ML-r²SCAN predicts that Ga$_3$Ca$_2$ (No. 43) has a reflectance at 450 nm of 57.6 %. ML-r²SCAN gives Ni$_2$Ru$_3$Ac (No. 191) a reflectance at 450 nm of 63.1 %. ML-r²SCAN gives InPtRuTa (No. 119) a reflectance at 450 nm of 54.8 %. ML-r²SCAN gives Au$_2$PtIr$_7$Mo$_2$Ga$_3$ (No. 12) a reflectance at 450 nm of 60.0 %.